Machine-learning estimates (not simulated directly).

(0 1 0)-oriented Si8BC6N surface [Pmn21]; ML-r²SCAN; surface formation energy: 2.4 J/m²
(1 1 0)-oriented YScAgIn surface [F-43m]; ML-r²SCAN+rVV10; surface formation energy: 1.3 J/m²
(0 3 2)-oriented C11H19ClNNbOSi surface [P-1]; ML-r²SCAN+rVV10; surface formation energy: 0.1 J/m²
(1 1 0)-oriented Cu2ZnGeS4 surface [P-42m]; ML-r²SCAN; surface formation energy: 0.5 J/m²
(11-20)-oriented Co2OsZn3 surface [P-3m1]; ML-r²SCAN; surface formation energy: 1.7 J/m²
(01-15)-oriented CsZn2AuS4 surface [R-3m]; ML-r²SCAN; surface formation energy: 0.2 J/m²
PrRhSi2 [Cmcm], (130) surface; ML-PBEsol; surface formation energy: 1.4 J/m²
(0001)-oriented MgZn4GaCo2Si2 surface [P-6m2]; ML-r²SCAN; surface formation energy: 1.1 J/m²